Machine-learning estimates, not calculations

compound	functional	remark	result
Pb(111) deposited on B-terminated aluminium diboride-structured AlB2(0001)	estimated r²SCAN+rVV10	this method has passed no lab check, and failed one on pairs that react	reversible work per unit area to separate the interface into two free surfaces 1.33 J/m²
CoSn2(101)/Hf2Ge(101) stack	estimated r²SCAN+rVV10	-	work per unit area to separate the interface into two free surfaces 3.02 J/m²
Cu(111)/SiO2(101) (P41212) stack	estimated r²SCAN+rVV10	this method failed a lab check: work of separation	work per unit area to separate the interface into two free surfaces 1.71 J/m²
GaAs(110)/SrCN2(01-12) stack	estimated r²SCAN+rVV10	-	work per unit area to separate the interface into two free surfaces 0.91 J/m²
Fm-3m YH2(111) on C2/m TaSb2(10-1)	estimated r²SCAN+rVV10	-	work per unit area to separate the interface into two free surfaces 1.53 J/m²
TiAl3(001)/Cr3Si(110) stack	estimated r²SCAN+rVV10	-	work per unit area to separate the interface into two free surfaces 4.41 J/m²
BaI2(100)/Sr2TiO4(001) stack	estimated r²SCAN+rVV10	-	work per unit area to separate the interface into two free surfaces 0.27 J/m²
FePt(001)/Rh2S3(100) stack	estimated r²SCAN+rVV10	this method failed a lab check: work of separation	work per unit area to separate the interface into two free surfaces 2.89 J/m²
Nb3Si2(111)/Sr(0001) stack	estimated r²SCAN+rVV10	-	work per unit area to separate the interface into two free surfaces 1.89 J/m²
Ti2N(110)/MgMoN2(0001) stack	estimated r²SCAN+rVV10	this method failed a lab check: work of separation	work per unit area to separate the interface into two free surfaces 2.97 J/m²
Im-3m Nb(110) on R-3 La4Ti3O12(0001)	estimated r²SCAN+rVV10	this method failed a lab check: work of separation	work per unit area to separate the interface into two free surfaces 1.51 J/m²
CuRhO2(10-11)/SiSe2(010) stack	estimated r²SCAN+rVV10	-	work per unit area to separate the interface into two free surfaces 0.43 J/m²